Machine-learning estimates, not calculations

When Pd4S(001) grown on rhombohedral Ga2O3(01-12) is calculated with ML-estimated r2SCAN+rVV10 (remark: this method failed a lab check: work of separation), the work per unit area to separate the interface into two free surfaces is 1.93 J/m².